{"formula": "NaF(100) (Fm-3m) on a NiFe₂O₄(100) (Imma) [spinel (110)] substrate", "xc": "ML-r2SCAN+rVV10 with HSE06 band edges", "valence offset (film less substrate) [eV]": -3.12}